# Approximate values from a learned model for possibly hypothetical materials

| crystal | space group | case | functional | remark | E(-1/0) - E_VBM [eV] |
|---|---|---|---|---|---|
| CaBe2N2 | I4/mcm | Be vacancy | ML-HSE06 | further charges may be stable | 1.2 |
| SnAl2ZnP4 | No. 121 | Zn(Al) center | ML-HSE06 | further charges may be stable | 0.1 |
| PrLiO2 | No. 14 | Pr(Li) center | ML-HSE06 | further charges may be stable; 4f levels left out | 4.6 |
| In5Mg5As2P3Se5 | No. 104 | V(P) center | ML-DD-RSH-CAM | further charges may be stable | 1.4 |
| InGeSe | No. 166 | Sb(Se) center | ML-HSE06 | further charges may be stable | 0.0 |
| AuGeAs | No. 5 | O(As) center | ML-HSE06 | further charges may be stable | 0.3 |
| podlesnoite (BaCa2C2O6F2) | - | S(F) center | ML-r²SCAN with HSE06 band edges | further charges may be stable | 3.0 |
| chalcopyrite cadmium silicon phosphide | - | Li(Cd) center | ML-HSE06 | further charges may be stable | 0.0 |
| NbGa3Mg3Si2O14 | No. 150 | W(Nb) center | ML-HSE06 | further charges may be stable | 4.8 |
| HfRbF5 | No. 64 | Nb(Hf) center | ML-HSE06 | further charges may be stable | 7.2 |
| Sb2Se3 (antimony(III) selenide) | No. 12 | N(Se) center | ML-HSE06 | further charges may be stable | 0.0 |
| SrCa4O5 | C2/m | N on O's site | ML-r²SCAN with HSE06 band edges | further charges may be stable | 2.5 |